ML estimates for materials that may not exist

ML-r2SCAN+rVV10 run on Nb3WSe2S6 (space group Imm2) finished: elastic modulus c33 = 60 GPa
ML-r²SCAN run on Ca5Hf31Ru2C20N16 (space group R3m) finished: elastic modulus c33 = 420 GPa
ML-r²SCAN run on SrZr3NbZn3Sn5 (space group P3m1) finished: elastic modulus c33 = 138 GPa
ML-r²SCAN run on Sc3Ir2 (space group C2/m) finished: elastic modulus c33 = 166 GPa
ML-r²SCAN run on Cs2NaTaO4 (space group P21/m) finished: elastic modulus c33 = 56 GPa
ML-r²SCAN run on Mn11Nb4Ge3Pt15W (space group P3m1) finished: elastic modulus c33 = 303 GPa
ML-r2SCAN+rVV10 run on AlInGe2P4Se12 (space group P-1) finished: elastic modulus c33 = 34 GPa
ML-r²SCAN run on Sc2AuSn (space group P21/m) finished: elastic modulus c33 = 119 GPa
ML-r²SCAN run on CuSi3 (space group R-3m) finished: elastic modulus c33 = 189 GPa
ML-r²SCAN run on Sc4In8Fe2IrRh (space group P4/nmm) finished: elastic modulus c33 = 130 GPa
ML-r²SCAN run on La4Ca3 (space group I4/mmm) finished: elastic modulus c33 = 29 GPa
ML-r²SCAN run on Mn4GaP3 (space group Pmm2) finished: elastic modulus c33 = 146 GPa